The numbers that follow are not calculations or measurements: all are machine-learned estimates of what the specified method would give. Some random noise has been added.

In the case of a single chromium interstitial at the interface between NbGe2 (CrSi2 type) and Ge(110) (remark: an idealized interface), the dopant segregation energy from surrogate r2SCAN is -2.29 eV.
Surrogate HSE06 binding energy (neutral defects, positive if bound) for interstitial B next to interstitial Zr in zinc-blende GaSb (F-43m): about 2.02 eV.
Using surrogate r2SCAN, we find that the segregation energy (dopant energy at the best interface site minus that inside the semiconductor) for the O_i defect at the plane of contact between La (fcc) and Si(111) (remark: an idealized interface) is -2.01 eV.
For the complex binding energy for neutral defects (isolated defects minus complex) for Bi on O's site next to interstitial Cr in Si2N2O (Cmc21), the surrogate HSE06 value is about 3.9 eV.
Turning to the (Oᵢ–Coᵢ) defect complex in diamond cubic silicon, the surrogate HSE06 association energy (positive means attraction) for neutral pair from neutral constituents amounts to 0.4 eV.
In this work, the segregation energy (final minus initial energy as the dopant leaves the semiconductor interior for the best interface site) for the niobium interstitial where VN meets Si(001) (remark: an idealized interface) at the surrogate r2SCAN level is -2.0 eV.
In this work, the binding energy of the complex (neutral defects, energy cost of separating the pair) for the $\mathrm{Mn_{In}}$–$\mathrm{Ba_{In}}$ center in bixbyite In$_2$O$_3$ (#206) at the surrogate HSE06 level is about 1.4 eV.
[surrogate r2SCAN] The best-site segregation energy (interface minus semiconductor interior) for indium on the Ge sublattice in the interfacial region of NiSi2/Ge(001) (remark: an idealized interface) is about -0.48 eV.
This section concerns a Ti-site vacancy complexed with an O self-interstitial in rutile titanium dioxide (P4<sub>2</sub>/mnm), whose E<sub>b</sub> (neutral pair from neutral constituents, energy cost of separating the pair) in surrogate HSE06 is 2.6 eV.
In surrogate HSE06, the association energy (neutral pair from neutral constituents, energy cost of separating the pair) associated with Mnᵢ-Ru(Mo) in 2H-MoS₂ (P6₃/mmc, No. 194) is 1.6 eV.
At the surrogate r2SCAN+rVV10 level, the interfacial work of separation (both surfaces relaxed, impurity retained by the one that binds it more strongly) for Hf-terminated HfB2(0001) coated with Ca(001), with 4.3 atoms of carbon per square nanometre at the boundary (remark: this method has passed no lab check, and failed one on pairs that react) is about 2.47 J m-2.
The surrogate r2SCAN value of the segregation energy for the Mg_Si substitutional defect located at the Si(001)/a-Ta0.7La0.3O2.2 boundary (remark: an idealized interface; a learned potential made the glass) is about -1.2 eV.
